Machine-learning estimates for known or invented materials (not calculations)

BeCdTe₂ (space group I4̄2d) / ML-DFT (r2SCAN) / electron effective mass m* 0.36 m_0
Ca₃Na₆O₁₂U₂ (space group C2) / ML-DFT (r2SCAN) / electron effective mass m* 38 m_0
K₂Mg₂PSb (space group P4mm) / ML-r2SCAN+rVV10 / electron effective mass m* 0.261 m_0
ClNa₃O₉P₃Ti (space group P1̄) / ML-r2SCAN+U / electron effective mass m* 18.8 m_0
Cs4Rb3KH8 (space group R-3m) / ML-r2SCAN+rVV10 / electron effective mass m* 0.50 m_0
CoCrO₆Sr₂ (space group P2₁/c) / ML-r2SCAN+U / electron effective mass m* 2.03 m_0
Al₂F₁₀Rb₂Zn (space group P1) / ML-DFT (r2SCAN) / electron effective mass m* 0.57 m_0
C₁₆H₁₄N₄O₆ (space group P2₁/c) / ML-r2SCAN+rVV10 / electron effective mass m* 6.3 m_0
Al₃Au₂Bi₂GdO₁₂ (space group Pnma) / ML-DFT (r2SCAN) / electron effective mass m* 1.39 m_0
AcBrI2 (space group R3m) / ML-r2SCAN+rVV10 / electron effective mass m* 0.81 m_0
Ga₂PbS₄ (space group Fddd) / ML-DFT (r2SCAN) / electron effective mass m* 0.79 m_0
C₂H₁₂Cl₆Se₆Sn (space group C2/c) / ML-r2SCAN+rVV10 / electron effective mass m* 0.98 m_0
K2Zn3GeP4 (space group C222) / ML-r2SCAN+rVV10 / electron effective mass m* 0.273 m_0
CdO₁₁P₄ (space group P2₁/c) / ML-DFT (r2SCAN) / electron effective mass m* 0.58 m_0
CaS₃Zr (space group Pnma) / ML-DFT (r2SCAN) / electron effective mass m* 0.74 m_0
Cl₂F₁₁H₂K₃Mn₆ (space group Pm) / ML-r2SCAN+U / electron effective mass m* 0.62 m_0
AgLaOS (space group P4/nmm) / ML-DFT (r2SCAN) / electron effective mass m* 0.38 m_0
ThMg3Bi6Pb2S16 (space group P-1) / ML-r2SCAN+rVV10 / electron effective mass m* 0.50 m_0
Cl₆FeNaSc (space group P1̄) / ML-r2SCAN+U / electron effective mass m* 14.9 m_0
Cl₆In₂U (space group C2/m) / ML-r2SCAN+U / electron effective mass m* 17.4 m_0
Ag₂CsInP₂ (space group Ibam) / ML-r2SCAN+rVV10 / electron effective mass m* 0.196 m_0
MgNd₂O₆Ru (space group P2₁/c) / ML-DFT (r2SCAN) / electron effective mass m* 6.2 m_0
Cs₂S₆Sc₂U (space group C2/m) / ML-r2SCAN+rVV10 / electron effective mass m* 6.8 m_0
AgBaLuS₃ (space group Cmcm) / ML-DFT (r2SCAN) / electron effective mass m* 0.66 m_0